# Learned estimates of DFT results for known or invented materials (not simulated directly)

Pb migration by the interstitial mechanism in Pb3Ga3Ge2NbO14 in P321 (charge: 2, path: the easiest) was studied in ML-r²SCAN on a learned potential's paths, where its migration barrier equals 0.30 eV.